Surrogate-model predictions for possibly hypothetical materials (not first-principles results):

Calculations on PbTiO3/CaZrO3 on KTaO3(001) with an ML model of a dielectric-dependent hybrid + SOC (remark: this method failed a lab check) yield an electron barrier from the first layer into the second of 2.30 eV.
Calculations on the β-Al1.5In0.25Ga0.25O3/β-(AlxGa1−x)2O3 (x = 0.375) heterojunction, coherently strained to (010)-oriented β-Al0.5Ga1.5O3 with an ML model of a dielectric-dependent hybrid + SOC (remark: this method failed a lab check) yield an electron barrier from the first layer into the second of -0.17 eV.
With an ML model of a dielectric-dependent hybrid + SOC, we obtain for the SrZrxHf1−xO3 (x = 0.25)/LaxY1−xScO3 (x = 0.5) heterojunction, coherently strained to (001)-oriented SrTiO3 (remark: this method failed a lab check) an electron barrier from the first layer into the second of 0.68 eV.
Calculations on the β-(InxGa1−x)2O3 (x = 0.125)/β-AlInxGa1−xO3 (x = 0.25) heterojunction, coherently strained to (010)-oriented β-Ga2O3 with an ML model of a dielectric-dependent hybrid + SOC (remark: this method failed a lab check) yield an electron barrier from the first layer into the second of 0.86 eV.
Calculations on SrSn0.75Ge0.25O3/LaSc0.5Y0.5O3 on LaAl0.75Lu0.25O3(001) with an ML model of a dielectric-dependent hybrid + SOC (remark: this method failed a lab check) yield an electron barrier from the first layer into the second of 2.95 eV.
With an ML model of a dielectric-dependent hybrid + SOC, we obtain for the PbHfO3/CaSnO3 heterojunction, coherently strained to (001)-oriented SrTiO3 (remark: this method failed a lab check) an electron barrier from the first layer into the second of 0.47 eV.
With an ML model of a dielectric-dependent hybrid + SOC, we obtain for β-Al0.75Ga1.25O3/β-Al0.75In0.25GaO3 on β-In0.5Ga1.5O3(−201) (remark: this method failed a lab check) an electron barrier from the first layer into the second of 0.01 eV.
With an ML model of a dielectric-dependent hybrid + SOC, we obtain for the KTaO3/BaSnO3 heterojunction, coherently strained to (001)-oriented La0.5Bi0.5InO3 (remark: this method failed a lab check) an electron barrier from the first layer into the second of -0.75 eV.
With an ML model of a dielectric-dependent hybrid + SOC, we obtain for the K0.5Na0.5Ta0.25Nb0.75O3/BaHfxSn1−xO3 (x = 0.75) heterojunction, coherently strained to (001)-oriented BaSnO3 (remark: this method failed a lab check) an electron barrier from the first layer into the second of 2.80 eV.
Calculations on the β-(AlxGa1−x)2O3 (x = 0.625)/β-Ga2O3 heterojunction, coherently strained to (001)-oriented β-Ga2O3 with an ML model of a dielectric-dependent hybrid + SOC (remark: this method failed a lab check) yield an electron barrier from the first layer into the second of -1.10 eV.
Calculations on K0.5Na0.5TaO3/PbHf0.5Sn0.5O3 on SrTiO3(001) with an ML model of a dielectric-dependent hybrid + SOC (remark: this method failed a lab check) yield an electron barrier from the first layer into the second of 0.10 eV.
With an ML model of a dielectric-dependent hybrid + SOC, we obtain for the BaSnxTi1−xO3 (x = 0.25)/SrSnO3 heterojunction, coherently strained to (001)-oriented YInO3 (remark: this method failed a lab check) an electron barrier from the first layer into the second of 0.24 eV.
Calculations on SrHf0.75Ti0.25O3/Sr0.5Pb0.5Zr0.75Ti0.25O3 on BaZrO3(001) with an ML model of a dielectric-dependent hybrid + SOC (remark: this method failed a lab check) yield an electron barrier from the first layer into the second of -0.23 eV.
Calculations on the β-Al0.25In0.5Ga1.25O3/β-Al0.75In0.5Ga0.75O3 heterojunction, coherently strained to (001)-oriented β-Ga2O3 with an ML model of a dielectric-dependent hybrid + SOC (remark: this method failed a lab check) yield an electron barrier from the first layer into the second of 0.24 eV.
Calculations on the Ca0.5Pb0.5Zr0.5Hf0.5O3/PbSnxTi1−xO3 (x = 0.5) heterojunction, coherently strained to (001)-oriented KTa0.5Nb0.5O3 with an ML model of a dielectric-dependent hybrid + SOC (remark: this method failed a lab check) yield an electron barrier from the first layer into the second of -1.53 eV.
With an ML model of a dielectric-dependent hybrid + SOC, we obtain for NaTa0.5Sb0.5O3/K0.5Ag0.5Nb0.75Sb0.25O3 on CaZr0.5Ge0.5O3(001) (remark: this method failed a lab check) an electron barrier from the first layer into the second of -1.67 eV.
Calculations on the β-Al0.5In0.25Ga1.25O3/β-(AlxIn1−x)2O3 (x = 0.75) heterojunction, coherently strained to (−201)-oriented β-Al0.5Ga1.5O3 with an ML model of a dielectric-dependent hybrid + SOC (remark: this method failed a lab check) yield an electron barrier from the first layer into the second of 0.71 eV.
With an ML model of a dielectric-dependent hybrid + SOC, we obtain for the β-Al1.5In0.25Ga0.25O3/β-AlInxGa1−xO3 (x = 0.25) heterojunction, coherently strained to (001)-oriented β-Al0.75Ga1.25O3 (remark: this method failed a lab check) an electron barrier from the first layer into the second of -0.35 eV.
Calculations on the YScO3/NaTaxSb1−xO3 (x = 0.5) heterojunction, coherently strained to (001)-oriented SrSnO3 with an ML model of a dielectric-dependent hybrid + SOC (remark: this method failed a lab check) yield an electron barrier from the first layer into the second of -2.13 eV.
Calculations on the KxNa1−xNbO3 (x = 0.5)/SrZrxHf1−xO3 (x = 0.25) heterojunction, coherently strained to (001)-oriented Sr0.5Pb0.5Zr0.25Ge0.75O3 with an ML model of a dielectric-dependent hybrid + SOC (remark: this method failed a lab check) yield an electron barrier from the first layer into the second of 2.79 eV.
Calculations on PbTiO3/SrHf0.75Sn0.25O3 on LSAT(001) with an ML model of a dielectric-dependent hybrid + SOC (remark: this method failed a lab check) yield an electron barrier from the first layer into the second of 2.76 eV.
Calculations on SrHf0.5Sn0.5O3/Ba0.5Ca0.5Sn0.75Ti0.25O3 on PbSnO3(001) with an ML model of a dielectric-dependent hybrid + SOC (remark: this method failed a lab check) yield an electron barrier from the first layer into the second of -1.86 eV.
With an ML model of a dielectric-dependent hybrid + SOC, we obtain for the LaScO3/KxNa1−xSbO3 (x = 0.5) heterojunction, coherently strained to (001)-oriented La0.5Y0.5Al0.5Lu0.5O3 (remark: this method failed a lab check) an electron barrier from the first layer into the second of -4.04 eV.
With an ML model of a dielectric-dependent hybrid + SOC, we obtain for β-Al0.25In0.25Ga1.5O3/β-Al1.25Ga0.75O3 on β-Al0.5Ga1.5O3(010) (remark: this method failed a lab check) an electron barrier from the first layer into the second of 1.37 eV.
With an ML model of a dielectric-dependent hybrid + SOC, we obtain for the β-Al1.5In0.25Ga0.25O3/β-AlGaO3 heterojunction, coherently strained to (010)-oriented β-Al0.25In0.5Ga1.25O3 (remark: this method failed a lab check) an electron barrier from the first layer into the second of 0.05 eV.
Calculations on the PbZrxTi1−xO3 (x = 0.25)/SrHfxSn1−xO3 (x = 0.75) heterojunction, coherently strained to (001)-oriented La0.5Y0.5AlO3 with an ML model of a dielectric-dependent hybrid + SOC (remark: this method failed a lab check) yield an electron barrier from the first layer into the second of 2.77 eV.
Calculations on SrZrO3/YInO3 on PrScO3(001) with an ML model of a dielectric-dependent hybrid + SOC (remark: this method failed a lab check) yield an electron barrier from the first layer into the second of -0.41 eV.
With an ML model of a dielectric-dependent hybrid + SOC, we obtain for the BaZrO3/SrZrxHf1−xO3 (x = 0.75) heterojunction, coherently strained to (001)-oriented BaZr0.25Ti0.75O3 (remark: this method failed a lab check) an electron barrier from the first layer into the second of 0.66 eV.
Calculations on PbTiO3/SrZrO3 on SrZr0.25Sn0.75O3(001) with an ML model of a dielectric-dependent hybrid + SOC (remark: this method failed a lab check) yield an electron barrier from the first layer into the second of 2.06 eV.
Calculations on the LaxY1−xLuO3 (x = 0.5)/BaxPb1−xZrO3 (x = 0.5) heterojunction, coherently strained to (001)-oriented Sr0.5Pb0.5Hf0.75Sn0.25O3 with an ML model of a dielectric-dependent hybrid + SOC (remark: this method failed a lab check) yield an electron barrier from the first layer into the second of -2.22 eV.
Calculations on the Sr0.5Pb0.5Sn0.75Ti0.25O3/BaxSr1−xTiO3 (x = 0.5) heterojunction, coherently strained to (001)-oriented YScO3 with an ML model of a dielectric-dependent hybrid + SOC (remark: this method failed a lab check) yield an electron barrier from the first layer into the second of -1.07 eV.
With an ML model of a dielectric-dependent hybrid + SOC, we obtain for the β-Al0.5In0.25Ga1.25O3/β-(AlxGa1−x)2O3 (x = 0.75) heterojunction, coherently strained to (−201)-oriented β-AlGaO3 (remark: this method failed a lab check) an electron barrier from the first layer into the second of 1.04 eV.